Surrogate-model predictions

Calculations on C on a lattice site adjacent to an interstitial Cr atom in germanium-I with ML-HSE06 (remark: shallow levels aren't counted) yield a trap level Et − Ev (+/0) of 0.49 eV.

Calculations on interstitial Cr next to interstitial F in 4H-SiC in P63mc with estimated HSE06 (remark: shallow levels aren't counted) yield a trap level Et − Ev (+/0) of 1.56 eV.

With surrogate HSE06, we obtain for a C substitutional on La adjacent to an interstitial F atom in hexagonal lanthanum oxide in #164 (remark: shallow levels aren't counted) a trap level Et − Ev (2+/+) of 0.74 eV.

Calculations on a Mg substitutional on Al adjacent to an interstitial K atom in α-alumina with ML-HSE06 (remark: shallow levels aren't counted) yield a trap level Et − Ev (2+/+) of 0.14 eV.

Calculations on a F substitutional on As adjacent to a Si substitutional on Ga in zinc-blende gallium arsenide with surrogate HSE06 (remark: shallow levels aren't counted) yield a trap level Et − Ev (-/3-) of 1.34 eV.

Calculations on a Li substitutional on Ti adjacent to a Si substitutional on O in tetragonal strontium titanate with ML-estimated HSE06 (remark: shallow levels aren't counted) yield a trap level Et − Ev (4-/5-) of 3.19 eV.

With estimated HSE06, we obtain for a Ge substitutional on B adjacent to an Y substitutional on B in c-boron nitride (remark: shallow levels aren't counted) a trap level Et − Ev (+/-) of 5.16 eV.

Calculations on a Ba substitutional on Ga adjacent to a C substitutional on N in wurtzite gallium nitride with estimated HSE06 (remark: shallow levels aren't counted) yield a trap level Et − Ev (2+/0) of 0.92 eV.

Calculations on a C substitutional on O adjacent to an Y substitutional on Si in α-quartz silica in #154 with surrogate HSE06 (remark: shallow levels aren't counted) yield a trap level Et − Ev (2-/3-) of 6.15 eV.

Calculations on Li on Hf's site next to interstitial O in HfO2 in Pca21 with surrogate HSE06 (remark: shallow levels aren't counted) yield a trap level Et − Ev (0/-) of 1.37 eV.

With surrogate HSE06, we obtain for K on Hf's site next to Sr on Hf's site in HfZrO4 in Pc (an ordered alloy) (remark: shallow levels aren't counted) a trap level Et − Ev (3-/5-) of 2.16 eV.

Calculations on Ge on Ca's site next to O on F's site in CaF2 in Fm-3m with ML-estimated HSE06 (remark: shallow levels aren't counted) yield a trap level Et − Ev (2+/+) of 2.15 eV.

With estimated HSE06, we obtain for an In substitutional on Mo adjacent to a Si substitutional on Mo in 2H-molybdenum disulfide (remark: shallow levels aren't counted) a trap level Et − Ev (2-/3-) of 1 eV.

Calculations on a Hf substitutional on Si adjacent to an interstitial Li atom in β-silicon nitride with surrogate HSE06 (remark: shallow levels aren't counted) yield a trap level Et − Ev (-/2-) of 5.55 eV.

Calculations on a S substitutional on O adjacent to an In vacancy in bixbyite indium oxide with ML-HSE06 (remark: shallow levels aren't counted) yield a trap level Et − Ev (2+/+) of 1.9 eV.

Calculations on As on a lattice site adjacent to an interstitial Li atom in diamond cubic silicon in #227 with ML-estimated HSE06 (remark: shallow levels aren't counted) yield a trap level Et − Ev (2+/0) of 0.89 eV.